{"formula": "CuAsS3", "sg": "P42/mnm", "xc": "ML-HSE06", "electronic permittivity": 6.56}
{"formula": "CoLi3F6", "sg": "C2/m", "xc": "ML-HSE06", "electronic permittivity": 2.23}